Estimates for ideal, clean interfaces

trigonal IrGe₄(10-10)/hexagonal WC(10-10) stack | ML-predicted r²SCAN+rVV10 | work of separation: 2.67 J/m²
orthorhombic HfSi(001)/hexagonal V₂AlC(0001) stack | ML-predicted r²SCAN+rVV10 | work of separation: 4.12 J/m²